However they are worded, all statements below give machine-learned estimates of the named method's results, not calculations or measurements. Some random noise has been added.

With the ML-estimated HSE06 functional, the neutral-pair binding energy for the Hf interstitial paired with substitutional Mn on the Mo site at nearest-neighbour distance in MoS2 (P63/mmc) works out to about 1.0 eV.
Applied to NiSi on Ge(001) with the Sc interstitial at the interface (remark: an idealized interface), ML-estimated r2SCAN gives the interface segregation energy (referenced to the dopant inside the semiconductor, negative if the best interface site attracts it) as -2.50 eV.
For the Cu(001)/RuB2(110) (ruthenium diboride structure) stack with N at a coverage of 0.79 ML between the layers (remark: not checked against measurements), the work of adhesion (energy per area to part the interface into relaxed surfaces, leaving the impurity where the energy is lower) expected from ML-estimated r2SCAN is 2.3 J/m².
Checked the ML-estimated r2SCAN+rVV10 relaxed interfacial work of separation for the Au(111)/FeSi-type CoSi(110) interface after the addition of an amount of H equivalent to 0.64 ML (remark: this method has passed no lab check, and failed one on pairs that react) and got 1.68 J/m2.
Density functional theory with ML-estimated r2SCAN puts the segregation energy for the Co_i defect at the Ge(001) face beneath a layer of RuO2 (rutile type) (remark: an idealized interface) at -0.59 eV.
